ML-r2SCAN with HSE06's shift predicts that melt-quenched amorphous Ba0.55Nb0.29La0.16Ox (remark: a learned potential made the glass; this method failed a lab check) has an estimated Tauc gap of 4.70 eV.
ML-r2SCAN with HSE06's shift gives melt-quenched amorphous Si0.44Al0.42B0.14Ox (remark: a learned potential made the glass; this method failed a lab check) an estimated Tauc gap of 6.56 eV.
ML-r2SCAN with HSE06's shift predicts that melt-quenched amorphous TiHfOx (Ti:Hf = 67:33) (remark: a learned potential made the glass; this method failed a lab check) has an estimated Tauc gap of 4.11 eV.
ML-r2SCAN with HSE06's shift predicts that melt-quenched amorphous Hf0.38Y0.36Ta0.26Ox (remark: a learned potential made the glass; this method failed a lab check) has an estimated Tauc gap of 5.05 eV.
ML-r2SCAN with HSE06's shift predicts that melt-quenched amorphous aluminum silicon lanthanum oxynitride (Al0.66Si0.23La0.11O0.646N0.646) (remark: a learned potential made the glass; this method failed a lab check) has an estimated Tauc gap of 4.67 eV.
ML-r2SCAN with HSE06's shift gives melt-quenched amorphous Si0.38Ga0.32Zr0.3Ox (remark: a learned potential made the glass; this method failed a lab check) an estimated Tauc gap of 5.47 eV.
ML-r2SCAN with HSE06's shift gives melt-quenched amorphous Ga0.56Hf0.31Al0.13Ox (remark: a learned potential made the glass; this method failed a lab check) an estimated Tauc gap of 4.49 eV.
ML-r2SCAN with HSE06's shift gives melt-quenched amorphous Al0.64Ta0.24Hf0.12Ox (remark: a learned potential made the glass; this method failed a lab check) an estimated Tauc gap of 5.04 eV.
ML-r2SCAN with HSE06's shift gives melt-quenched amorphous Sn0.77In0.12Si0.11Ox (remark: a learned potential made the glass; this method failed a lab check) an estimated Tauc gap of 2.41 eV.
ML-r2SCAN with HSE06's shift predicts that amorphous Hf57Si43 oxynitride with 80% N (remark: a learned potential made the glass; this method failed a lab check) has an estimated Tauc gap of 3.36 eV.
ML-r2SCAN with HSE06's shift predicts that amorphous Zr69Sr21Si10 oxide (remark: a learned potential made the glass; this method failed a lab check) has an estimated Tauc gap of 5.29 eV.
ML-r2SCAN with HSE06's shift gives melt-quenched amorphous Te0.43Se0.29Sn0.23Sb0.05 (remark: a learned potential made the glass; this method failed a lab check) an estimated Tauc gap of 0.54 eV.
ML-r2SCAN with HSE06's shift gives melt-quenched amorphous B0.54Hf0.3Nb0.16Ox (remark: a learned potential made the glass; this method failed a lab check) an estimated Tauc gap of 4.57 eV.
ML-r2SCAN with HSE06's shift predicts that melt-quenched amorphous Hf0.3Zr0.28B0.24Ca0.18Ox (remark: a learned potential made the glass; this method failed a lab check) has an estimated Tauc gap of 5.46 eV.
ML-r2SCAN with HSE06's shift gives amorphous Si52Sr29Al19 oxynitride with 25% N (remark: a learned potential made the glass; this method failed a lab check) an estimated Tauc gap of 5.14 eV.
ML-r2SCAN with HSE06's shift gives amorphous Nb oxynitride with 29% N (remark: a learned potential made the glass; this method failed a lab check) an estimated Tauc gap of 3.17 eV.
ML-r2SCAN with HSE06's shift predicts that melt-quenched amorphous Se0.45Ge0.27S0.19In0.09 (remark: a learned potential made the glass; this method failed a lab check) has an estimated Tauc gap of 1.63 eV.
ML-r2SCAN with HSE06's shift gives amorphous B65Y35 oxide (remark: a learned potential made the glass; this method failed a lab check) an estimated Tauc gap of 6.61 eV.
ML-r2SCAN with HSE06's shift gives melt-quenched amorphous Si0.33B0.28Al0.21Ca0.18Ox (remark: a learned potential made the glass; this method failed a lab check) an estimated Tauc gap of 6.88 eV.
ML-r2SCAN with HSE06's shift predicts that amorphous As17Sn83 (remark: a learned potential made the glass; this method failed a lab check) has an estimated Tauc gap of 0.33 eV.
ML-r2SCAN with HSE06's shift gives amorphous Si68Al32 oxynitride with 12% N (remark: a learned potential made the glass; this method failed a lab check) an estimated Tauc gap of 6.08 eV.
ML-r2SCAN with HSE06's shift gives melt-quenched amorphous Al0.45Mg0.38B0.17Ox (remark: a learned potential made the glass; this method failed a lab check) an estimated Tauc gap of 5.34 eV.
ML-r2SCAN with HSE06's shift gives melt-quenched amorphous Si0.89Al0.06B0.05Ox (remark: a learned potential made the glass; this method failed a lab check) an estimated Tauc gap of 7.79 eV.
ML-r2SCAN with HSE06's shift predicts that amorphous Si42Sc36Ge22 oxide (remark: a learned potential made the glass; this method failed a lab check) has an estimated Tauc gap of 5.80 eV.